Task: estimate the ML-r2SCAN, quasi-harmonic to first order result for Cu₁₆Mg₆Si₇ (space group Fm3̄m).
Answer: αV/3 at 300 K (r2SCAN) 15.7 ppm/°C

Q: What does ML-r2SCAN give for LiInTe2 (space group I-42d)?
A: The directionally averaged lattice thermal conductivity κl at 300 K for a monoisotopic composition (Peierls–Boltzmann equation, r2SCAN) is 4.5 W/(m·K).

Q: What does ML-HSE06 + spin-orbit coupling give for an In₀.₁₂₅Ga₀.₈₇₅As₀.₈₁₂₅P₀.₁₈₇₅/AlGaAs (68.75% Al) heterostructure (substrate: InP(001)) (remark: this method failed a lab check)?
A: The band offset CBM(Al₀.₆₈₇₅Ga₀.₃₁₂₅As) − CBM(In₀.₁₂₅Ga₀.₈₇₅As₀.₈₁₂₅P₀.₁₈₇₅) is 0.50 eV.

Q: What does ML-r2SCAN+rVV10 give for monolayer WSSe (Se side down) on V(110)?
A: The unrelaxed interfacial cleavage energy is 1.49 J/m2.